Estimates, from a fitted model

Furthermore, Eu2ZnSi2S6O exhibits an ML-estimated bandgap of 2.66 electron-volts.